Surrogate-model predictions

At the ML-HSE06 level, a Na–Mg defect pair (NaGa–MgGa) in wurtzite GaN in P6_3mc (remark: shallow levels aren't counted) shows a (0/-1) acceptor level above the valence band of 0.7 eV.
At the ML-estimated HSE06 level, a Mo–La defect pair (MoGa–LaGa) in monoclinic Ga2O3 (remark: shallow levels aren't counted) shows a (+3/+2) triple donor level above the valence band of 1.38 eV.
At the ML-estimated HSE06 level, Mn on In's site next to Zr on In's site in bixbyite In2O3 in Ia-3 shows an E_bind (> 0 is attractive) for Mn_In[+1] + Zr_In[+1] → (Mn_In-Zr_In)[+2] of -0.23 eV.
At the ML-predicted HSE06 level, a Sb–Fe defect pair (SbAl–FeAl) in wurtzite AlN (remark: shallow levels aren't counted) shows a (0/-1) acceptor level above the valence band of 4.08 eV.
According to ML-estimated HSE06, a Cu–Sb defect pair (Cu_i–Sb_Al) in alpha-Al2O3 (remark: shallow levels aren't counted) has a (+1/-1) transition level above the valence band of 6.3 eV.
At the ML-r²SCAN level, interstitial F diffusion in TiC in Fm-3m (rock-salt) shows a migration barrier of 2.89 eV.
At the ML-estimated HSE06 level, interstitial Ge diffusion in ZrO2 in P4_2/nmc (tetragonal, charge state +2) shows a migration barrier of 1.79 eV.
At the surrogate HSE06 level, a vacancy–Sc defect pair (VZn–ScZn) in zincite (ZnO) shows an E_bind (> 0 is attractive) for Sc_Zn[+1] + Va_Zn[-1] → (Sc_Zn-Va_Zn)[0] of 0.75 eV.
At the ML-predicted HSE06 level, interstitial F next to interstitial N in monoclinic HfO2 in P21/c (remark: shallow levels aren't counted) shows a (+2/+1) double donor level above the valence band of 1.44 eV.
According to ML-predicted HSE06, B on Zr's site next to interstitial Be in HfZrO4 in Pc (an ordered alloy) has an E_bind (> 0 is attractive) for B_Zr[0] + Be_i[+2] → (B_Zr-Be_i)[+2] of 1.4 eV.
According to ML-estimated HSE06, a Cr–N defect pair (Cr_i–N_S) in zinc-blende ZnS in F-43m has an E_bind (> 0 is attractive) for N_S[-1] + Cr_i[+1] → (N_S-Cr_i)[0] of 1.08 eV.
At the ML-predicted HSE06 level, a Ba–Al defect pair (BaSi–AlHf) in zircon-type HfSiO4 (remark: shallow levels aren't counted) shows a (0/-1) acceptor level above the valence band of 1.52 eV.
According to ML-HSE06, interstitial Bi diffusion in BeO in P6_3mc (wurtzite, charge state +3) has a migration barrier of 2.5 eV.
According to ML-estimated HSE06, a F–C defect pair (FO–CLa) in hexagonal La2O3 in P-3m1 has an E_bind (> 0 is attractive) for E_F at the CBM of 1.08 eV.
At the estimated HSE06 level, a Sb–La defect pair (SbZn–LaZn) in ZnTe in F-43m (remark: shallow levels aren't counted) shows a (+2/+1) double donor level below the conduction band of 1.26 eV.
At the surrogate HSE06 level, P migration by the interstitial mechanism in Cu2O in Pn-3m (cuprite, charge +5) shows a migration barrier of 1.39 eV.
At the ML-predicted r²SCAN level, F migration by the vacancy mechanism in AlAs in F-43m (zinc-blende, on As's site, paired with a vacancy of As, charge +1) shows a migration barrier of 2.54 eV.
At the ML-predicted HSE06 level, a C–Br defect pair (CSi–BrO) in quartz (SiO2) in P3_221 (remark: shallow levels aren't counted) shows a (+2/+1) double donor level above the valence band of 0.03 eV.
According to ML-predicted r²SCAN, Si migration by the vacancy mechanism in CdTe in F-43m (zinc-blende, on Cd's site, paired with a vacancy of Cd, charge -2) has a migration barrier of 1.68 eV.
According to ML-predicted r²SCAN, interstitial Te diffusion in MoS2 in P6_3/mmc (bulk 2H, charge state 0) has a migration barrier of 0.89 eV.
At the ML-predicted r²SCAN level, P migration by the interstitial mechanism in SiC in F-43m (3C, charge 0) shows a migration barrier of 1.54 eV.
According to estimated HSE06, an As–Al defect pair (AsIn–AlIn) in zinc-blende InP (remark: shallow levels aren't counted) has a (+2/+1) double donor level above the valence band of 0.58 eV.
At the estimated HSE06 level, Ga on O's site next to interstitial Na in rutile GeO2 in P42/mnm (remark: shallow levels aren't counted) shows a (+4/+2) transition level above the valence band of 1.48 eV.
According to ML-HSE06, Zr migration by the interstitial mechanism in Si in Fd-3m (diamond-cubic, charge 0) has a migration barrier of 2.25 eV.